Estimated by a model fitted to DFT

4H-SiC in P63mc, vanadium-for-Si substitution neighboring Li in an interstitial position | ML-estimated HSE06 hybrid DFT | binding energy of the complex (vanadium_Si (q = +1) + Li_i (q = +1) → (vanadium_Si–Li_i) (q = +2), positive means attraction): 0.08 eV
α-Al2O3, O-Se pair (O_Al–Se_O) | ML-HSE06 hybrid DFT (remark: shallow levels aren't counted) | transition level ε(3+/2+) measured from the VBM: 1 eV
monoclinic HfO2, Ag-F pair (Ag_Hf–F_O) | ML-predicted HSE06 hybrid DFT | binding energy of the complex (neutral pair from neutral constituents, positive means attraction): 5.47 eV
low quartz (SiO2), Ge-Nb pair (Ge_Si–Nb_Si) | estimated HSE06 hybrid DFT | binding energy of the complex (Ge_Si (q = -1) + Nb_Si (q = -1) → (Ge_Si–Nb_Si) (q = -2), positive means attraction): 0.03 eV
bixbyite In2O3 in Ia-3, Al on In's site next to interstitial Mn | ML-predicted HSE06 hybrid DFT (remark: shallow levels aren't counted) | transition level ε(4+/3+) measured down from the CBM: 1.94 eV
InP, interstitial Lu diffusion, charge state +3 | surrogate HSE06 hybrid DFT | migration barrier: 1.76 eV
m-ZrO2, Al-Cu pair (Al_Zr–Cu_Zr) | ML-HSE06 hybrid DFT | binding energy of the complex (Al_Zr (q = 0) + Cu_Zr (q = 0) → (Al_Zr–Cu_Zr) (q = 0), positive means attraction): 1.32 eV
β-Ga2O3, Ag-Be pair (Ag_Ga–Be_Ga) | ML-estimated HSE06 hybrid DFT (remark: shallow levels aren't counted) | transition level ε(1-/2-) measured from the VBM: 2.01 eV
hexagonal BN, Fe-H pair (Fe_B–H_i) | ML-predicted HSE06 hybrid DFT | binding energy of the complex (Fe_B (q = -1) + H_i (q = -1) → (Fe_B–H_i) (q = -2), positive means attraction): -0.12 eV
BAs in F-43m, Ca migration by the interstitial mechanism, zinc-blende, charge +2 | ML-HSE06 hybrid DFT | migration barrier: 2.07 eV
wurtzite BeO in P63mc, interstitial As diffusion, charge state +1 | ML-estimated r2SCAN meta-GGA | migration barrier: 1.3 eV